# Learned estimates of DFT results for known or invented materials (not first-principles results)

Formula  Space group  Case  Theory  Energy of formation [eV]
Hf5Ru6Sn  Immm, No. 71  neutral missing Hf atom, Hf-rich  ML-DFT (r2SCAN)  3.83
ordered Al1.5Ga0.5Mo3C  P4/mmm, No. 123  neutral missing Al atom, Al-rich  ML-DFT (r2SCAN)  1.87